Estimated by a model fitted to DFT

tetragonal Hf5Te4(110)/pyrochlore Bi2Ir2O7(100) interface | surrogate r²SCAN+rVV10 | W_sep 2.98 J m-2
tetragonal TaMoN(001)/trigonal Ta2C(10-10) interface | surrogate r²SCAN+rVV10 | W_sep 3.72 J m-2
Na(110)–Ta2O5(111) (B-type pentoxide type) interface | surrogate r²SCAN+rVV10 (remark: this method failed a lab check: a work of adhesion's change between two substrates) | W_sep 1 J m-2
hexagonal Be(0001)/hexagonal YB2(11-20) interface | surrogate r²SCAN+rVV10 | W_sep 2.25 J m-2
tetragonal TaMoN(001)/trigonal Sb2Te(0001) interface | surrogate r²SCAN+rVV10 | W_sep 0.84 J m-2
rhombohedral LiPb(01-12)/orthorhombic Sr3GeO(001) interface | surrogate r²SCAN+rVV10 (remark: this method failed a lab check: work of separation) | W_sep 0.84 J m-2
Li(110) on CaZrO3(001) (orthorhombic perovskite structure) | surrogate r²SCAN+rVV10 (remark: this method failed a lab check: a work of adhesion's change between two substrates) | W_sep 1.12 J m-2
Fm-3m Pd(110) on P2/c YTaO4(001) | surrogate r²SCAN+rVV10 (remark: this method failed a lab check: work of separation) | W_sep 1.28 J m-2
orthorhombic CaSO4(001)/rhombohedral CrI3(0001) interface | surrogate r²SCAN+rVV10 | W_sep 0.21 J m-2
P63/mmc Ta2AlC(0001) on Pnma LaGaO3(100) | surrogate r²SCAN+rVV10 (remark: this method failed a lab check: work of separation) | W_sep 2.97 J m-2
W(110)–Na2O(111) (antifluorite type) interface | surrogate r²SCAN+rVV10 (remark: this method failed a lab check: a work of adhesion's change between two substrates) | W_sep 0.53 J m-2
bcc Li(100)/orthorhombic PdGe(111) interface | surrogate r²SCAN+rVV10 | W_sep 2.24 J m-2
Pb(111)–HfO2(111) (baddeleyite structure) interface | surrogate r²SCAN+rVV10 (remark: this method failed a lab check: a work of adhesion's change between two substrates) | W_sep 0.46 J m-2
cubic RbAu(100)/cubic CsF(100) interface | surrogate r²SCAN+rVV10 | W_sep 0.31 J m-2
tetragonal Hf2Si(101)/tetragonal CuInSe2(101) interface | surrogate r²SCAN+rVV10 (remark: this method failed a lab check: work of separation) | W_sep 2.21 J m-2
perovskite Ti3AlN(110)/cubic Ba2MgWO6(111) interface | surrogate r²SCAN+rVV10 (remark: this method failed a lab check: work of separation) | W_sep 2.32 J m-2
Ce(111)–WSi2(001) (molybdenum disilicide type) interface | surrogate r²SCAN+rVV10 (remark: this method has passed no lab check, and failed one on pairs that react) | W_sep 3.35 J m-2
Ir(001) on RhSi(110) (FeSi structure) | surrogate r²SCAN+rVV10 (remark: this method has passed no lab check, and failed one on pairs that react) | W_sep 4.43 J m-2
hexagonal NbN(10-12)/tetragonal BaHfN2(001) interface | surrogate r²SCAN+rVV10 (remark: this method failed a lab check: work of separation) | W_sep 2.27 J m-2
hexagonal Ta2GaC(0001)/hexagonal MoN(11-20) interface | surrogate r²SCAN+rVV10 | W_sep 4.56 J m-2
tetragonal TiAl3(112)/B20 PdGa(110) interface | surrogate r²SCAN+rVV10 | W_sep 2.92 J m-2
cubic YPd3(110)/cubic Mo3Ge(100) interface | surrogate r²SCAN+rVV10 | W_sep 3.72 J m-2
Fddd TiGe2(010) on Pm-3m PdCu3(100) | surrogate r²SCAN+rVV10 | W_sep 3.1 J m-2
I4/mcm Ir3Si(110) on I4/mmm WSi2(110) | surrogate r²SCAN+rVV10 | W_sep 5.34 J m-2